ML-r2SCAN predicts that the amorphous SiO₂/HfO₂ interface modified by an oxide layer of 75 at.% Zr and 25 at.% Mo on a cation basis (remark: a learned potential made the glass; this method failed a lab check; the HfO2 is largely crystalline) has a shift in threshold voltage of -0.143 V.
ML-r2SCAN+rVV10 with HSE06 band edges gives Fm-3m RbH(100) on I-42d CdSnP2(100) a valence band step from the substrate to the film of -0.95 eV.
ML-r2SCAN+rVV10 predicts that non-crystalline As-Ge-Se-In (28 at.% Ge, 21 at.% Se and 14 at.% In, balance As) (remark: a learned potential made the glass) has a formation energy E_f of -0.09 eV/atom.
ML-r2SCAN gives a dilute Sr impurity in 3C-Ag an impurity solution energy relative to its pure element of 0.23 eV.
ML-r2SCAN predicts that non-crystalline zirconium barium oxide (Ba/(Zr+Ba) = 0.32) (remark: a learned potential made the glass) has a DC dielectric constant of 19.1.
ML-r2SCAN+rVV10 gives amorphous Mg50Si32Ba18 oxide (remark: a learned potential made the glass) a density ρ of 3.50 g/cc.
ML-r2SCAN predicts that Na8Tl3Te2O6F9 in I4/mmm has a B0 of 53 GPa.
ML-r2SCAN with HSE06's shift gives non-crystalline Te-Se-Ga (6 at.% Se and 2 at.% Ga, balance Te) (remark: a learned potential made the glass; this method failed a lab check) an estimated Eg (Tauc) of 0.49 eV.